Surrogate-model predictions for real and hypothetical materials (not simulated directly)

ML-r²SCAN+rVV10 with HSE06 band edges run on monolayer bismuth oxybromide/titanium(11-20) interface (remark: this method failed a lab check) finished: electron injection barrier = -0.65 eV
ML-r²SCAN+rVV10 with HSE06 band edges run on monolayer indium monoselenide/Ti3C2Cl2 interface (remark: this method failed a lab check) finished: electron injection barrier = 0.56 eV
ML-r²SCAN+rVV10 with HSE06 band edges run on monolayer α-In2Se3 (tetrahedral indium down)/rhenium(10-10) interface (remark: this method failed a lab check) finished: electron injection barrier = 0.29 eV
ML-r²SCAN+rVV10 with HSE06 band edges run on monolayer PtS2 on TiC(100) (remark: this method failed a lab check) finished: electron injection barrier = 0.72 eV
ML-r²SCAN+rVV10 with HSE06 band edges run on monolayer titanium trisulfide/cadmium(10-10) interface (remark: this method failed a lab check) finished: electron injection barrier = 0.17 eV
ML-r²SCAN+rVV10 with HSE06 band edges run on monolayer germanium monosulfide/nickel(111) interface (remark: this method failed a lab check) finished: electron injection barrier = 0.93 eV
ML-r²SCAN+rVV10 with HSE06 band edges run on monolayer bismuth selenide/titanium disulfide interface (remark: this method failed a lab check) finished: electron injection barrier = 0.35 eV
ML-r²SCAN+rVV10 with HSE06 band edges run on monolayer α-In2Se3 (octahedral In down) on NbN(100) (remark: this method failed a lab check) finished: electron injection barrier = -0.41 eV
ML-r²SCAN+rVV10 with HSE06 band edges run on monolayer indium monoselenide/AuIn2(111) interface (remark: this method failed a lab check) finished: electron injection barrier = 0.20 eV
ML-r²SCAN+rVV10 with HSE06 band edges run on monolayer antimonene on W(111) (remark: this method failed a lab check) finished: electron injection barrier = 1.14 eV
ML-r²SCAN+rVV10 with HSE06 band edges run on monolayer platinum diselenide/PdBi2 interface (remark: this method failed a lab check) finished: electron injection barrier = 0.56 eV
ML-r²SCAN+rVV10 with HSE06 band edges run on monolayer HfSe2 on Y(0001) (remark: this method failed a lab check) finished: electron injection barrier = 0.17 eV
ML-r²SCAN+rVV10 with HSE06 band edges run on monolayer antimony telluride/lead(100) interface (remark: this method failed a lab check) finished: electron injection barrier = -0.22 eV
ML-r²SCAN+rVV10 with HSE06 band edges run on monolayer tungsten diselenide/vanadium nitride (100) interface (remark: this method failed a lab check) finished: electron injection barrier = 0.43 eV
ML-r²SCAN+rVV10 with HSE06 band edges run on monolayer BiOCl on Mg(0001) (remark: this method failed a lab check) finished: electron injection barrier = -0.46 eV
ML-r²SCAN+rVV10 with HSE06 band edges run on monolayer zirconium trisulfide/zirconium silicon telluride interface (remark: this method failed a lab check) finished: electron injection barrier = 0.29 eV
ML-r²SCAN+rVV10 with HSE06 band edges run on monolayer zirconium diselenide/titanium(0001) interface (remark: this method failed a lab check) finished: electron injection barrier = 0.43 eV
ML-r²SCAN+rVV10 with HSE06 band edges run on monolayer antimony telluride/palladium(100) interface (remark: this method failed a lab check) finished: electron injection barrier = 0.03 eV
ML-r²SCAN+rVV10 with HSE06 band edges run on monolayer lead iodide/lead(111) interface (remark: this method failed a lab check) finished: electron injection barrier = -0.30 eV
ML-r²SCAN+rVV10 with HSE06 band edges run on monolayer molybdenum diselenide/1T-TaSe2 interface (remark: this method failed a lab check) finished: electron injection barrier = 1.13 eV
ML-r²SCAN+rVV10 with HSE06 band edges run on monolayer GaSe on RhTe2 (remark: this method failed a lab check) finished: electron injection barrier = 1.46 eV
ML-r²SCAN+rVV10 with HSE06 band edges run on monolayer platinum diselenide/osmium(0001) interface (remark: this method failed a lab check) finished: electron injection barrier = 1.14 eV
ML-r²SCAN+rVV10 with HSE06 band edges run on monolayer MoSe2 on ZrTe2 (remark: this method failed a lab check) finished: electron injection barrier = 1.16 eV
ML-r²SCAN+rVV10 with HSE06 band edges run on monolayer InSe on Ag(110) (remark: this method failed a lab check) finished: electron injection barrier = 0.10 eV
ML-r²SCAN+rVV10 with HSE06 band edges run on monolayer HfS2 on Cu(100) (remark: this method failed a lab check) finished: electron injection barrier = 0.29 eV
ML-r²SCAN+rVV10 with HSE06 band edges run on monolayer tin disulfide/chromium(110) interface (remark: this method failed a lab check) finished: electron injection barrier = 0.99 eV
ML-r²SCAN+rVV10 with HSE06 band edges run on monolayer α-In2Se3 (octahedral indium down)/copper(110) interface (remark: this method failed a lab check) finished: electron injection barrier = -0.49 eV
ML-r²SCAN+rVV10 with HSE06 band edges run on monolayer MoSSe (S side down)/zirconium silicon sulfide interface (remark: this method failed a lab check) finished: electron injection barrier = 0.55 eV
ML-r²SCAN+rVV10 with HSE06 band edges run on monolayer gallium telluride/Cu3Au(111) interface (remark: this method failed a lab check) finished: electron injection barrier = 0.55 eV
ML-r²SCAN+rVV10 with HSE06 band edges run on monolayer hafnium disulfide/chromium(110) interface (remark: this method failed a lab check) finished: electron injection barrier = 0.49 eV
ML-r²SCAN+rVV10 with HSE06 band edges run on monolayer bismuth telluride/iridium ditelluride interface (remark: this method failed a lab check) finished: electron injection barrier = -0.25 eV
ML-r²SCAN+rVV10 with HSE06 band edges run on monolayer platinum diselenide/rhodium ditelluride interface (remark: this method failed a lab check) finished: electron injection barrier = 0.83 eV